Formula	Space group	Theory	mdh* [m_e]
PbGe2F8	I422	ML-r²SCAN	3.60
La2YGaTe6Pb	P-1	ML-r2SCAN+rVV10	0.80